Estimates, from a fitted model

# ML-estimated energy gap [eV]; ML-estimated Debye temperature [K]
Rb₂P₂WO₉: 3.4 303
Te₀.₉₅Se₀.₀₅O₂: 3.5 238
BaTa2O6: 3.7 394
Cu(BiO₃)₂: 1.1 330
NiI0.5Br1.5: 2.5 153
C₀.₀₀₃₈Si₀.₀₉₂₂Ge₀.₈₈₂Sn₀.₀₂₂: 0.64 363
TlCrCuO₄ (Imma): 1.5 307
AgGeAsS: 1.3 226
YPSe₂O₈: 5.3 368
Cs₂Sm₂Ge₂SnS₁₀: 2.7 209
La₃MnSb₅O₁₄: 2.5 316
Tl₂Sn₂CdBr₈: 2.8 123
KCa2P3Se10: 2.3 190
Ag₁.₉₅Cu₀.₀₅MnSiSe₄: 2.1 186
La₁₆V₃Ni₃Sn₆O₂₀: 0.52 301
GdAl(SbO₄)₂: 3.9 496
Co₀.₉₅Ni₀.₀₅As₂O₆: 2.9 550
KScGeS₄: 2.5 259
Er₃CuGeS₇: 2.4 292
MnGe₂S₂N₂: 2.8 362
Ba₃Er₁.₉₉Sm₀.₀₁P₄S₁₆: 3.3 244
LiEuAs₂Se₅: 1.1 188
CsBi₀.₂Y₀.₈Ir₃O₈: 0.28 305
SrAg₂Te₂: 1.6 161
Tl2ZnSnS4 (I-42m): 1.8 179
Y₁.₄La₀.₆O₃: 5.5 435
SrTi₀.₈Hf₀.₂N₂: 1.6 413
Ba0.25Ho2Zn0.75Te4: 1.1 184
GaN0.97C0.03: 3.3 630
Ba₃TiS₄.₆Se₀.₄: 1.8 249
Ta₁.₈PdPt₀.₂S₆ (C2/m): 0.80 239
Mg2Co3B2TeO11: 3.0 529